Estimates from a network trained on simulations (not first-principles results):

Ca3BaSb2O (No. 107) was studied in ML-r2SCAN and r2SCAN+rVV10, where its static dielectric constant ε0 equals 17.
Within ML-PBE0, Ca2SnO4 (Pbam) is found to have a static dielectric constant ε0 of 12.